Estimates, from a fitted model

Table. ML-estimated shear modulus [GPa].
Mg₀.₉Hg₂.₁Sb₀.₉₉₅In₀.₉₉₅Te₀.₀₁ (P3̄m1, trigonal), 14.5
In₂CF₂, 18.1
Rb₃Ag₉(VS₄)₄, 9.5
Ti0.8407Zr0.0443Cr0.112O0.0018 (Im-3m), 35.5